These calculated values have been blurred a little, so none is exact.

Note that the approximate DFT-r2SCAN segregation energy relative to bulk silicon for Br (interstitial) at the boundary between the Si₀.₇₅Ge₀.₂₅ layer and the underlying Si(001) (incorporated dose: 1.69x10^14 at/cm2) (remark: the alloy is an ordered stand-in) is -0.15 eV.
What does approximate DFT-r2SCAN give for the E_seg (relative to bulk Si₀.₇₅Ge₀.₂₅) of Al_Ge or Al_Si at the interface between Si and the Si₀.₇₅Ge₀.₂₅(001) substrate (incorporated dose: 0.83x10^14 at/cm2) (remark: the alloy is an ordered stand-in)? about 0.01 eV.
We report the approximate LDA (VASP, on a learned potential's structure, mesh ang: 32) average segregation energy per defect for a Σ11(113) grain boundary in Rh with substitutional Si at the loose site as -0.6 eV.
The approximate PBE0 transition level ε(+/0) measured from the VBM for a nitrogen-on-oxygen substitution adjacent to a vacant oxygen site in cubic Sc₂O₃ (Ia-3, #206) is 3.74 eV.
Note that the approximate DFT-HSE06 highest transition state energy for dopant hopping for the boron–vacancy pair moving on the gallium sublattice in wurtzite GaN (P6₃mc, #186, 3- charge state) is 1.9 eV.
For a silicon-on-aluminum substitution adjacent to a strontium-on-lanthanum substitution in rhombohedral AlLaO₃ (R-3c, #167), the approximate PBE0 pairing energy (positive if bound) for (Si_Al–Sr_La)• from Si_Al• + Sr_La× is 0.31 eV.
If approximate r²SCAN+rVV10 with HSE06 band edges is used for a SbI₃/Bi₂Te₂S van der Waals heterostructure (remark: this method failed a lab check: barrier for holes), the resulting ΔE_v (Bi₂Te₂S relative to SbI₃) is about 0.7 eV.
Next is Ge vacancy in alpha-quartz GeO2 (P3121) (remark: v_Ge(-4) may not be converged; v_Ge can rearrange into a lower defect), where approximate DFT-HSE06 puts the transition level ε(2−/4−) measured down from the CBM at 1.13 eV.
Approximate HSE06 + spin-orbit coupling ΔE_v (Al₀.₁₈₇₅Ga₀.₈₁₂₅Sb relative to Al₀.₆₈₇₅Ga₀.₃₁₂₅Sb) for the AlₓGa₁₋ₓSb (x = 0.1875)/AlₓGa₁₋ₓSb (x = 0.6875) heterojunction on GaSb(001): 0.30 eV.
Method: approximate r²SCAN+rVV10; property: ideal work of separation; structure: Au(001) in contact with Li₃PO₄(010) (lithiophosphate type) (remark: this method failed a lab check: a work of adhesion's change between two substrates); value: about 0.98 J/m2.
For a system consisting of the Rh(Si) alloy at 700 K, the approximate DFT-r2SCAN GB segregation free energy is about -0.80 eV.
The E_seg (relative to bulk InP) obtained with approximate DFT-HSE06 for N replacing As or P at the interface of In₀.₅Al₀.₅As grown on InP(001) (incorporated dose: 1.43x10^14 at/cm2) is about -0.3 eV.
If you need the GB segregation free energy for the Ti(Be) alloy at 500 K, approximate DFT-r2SCAN gives about -0.37 eV.
The approximate PBE0 value of the transition level ε(−/2−) measured from the VBM for a scandium-on-hafnium substitution adjacent to a titanium-on-hafnium substitution in monoclinic HfO₂ is about 4.05 eV.
